Learned estimates of DFT results for materials that may not exist (not simulated directly).

| Crystal | Space group | Case | Functional | Work function [eV] |
|---|---|---|---|---|
| PtTl | P4/mmm | (201) surface | ML-r²SCAN | 4.1 |
| hexagonal InPt2Y | #194 | (10-10)-oriented surface | ML-r2SCAN+rVV10 | 3.9 |
| tetragonal plutonium disulfide (PuS2) | #129 | (001)-oriented surface | ML-RPBE | 5.2 |
| orthorhombic AlSi3Y4 | #25 | (001)-oriented surface | ML-r²SCAN | 2.5 |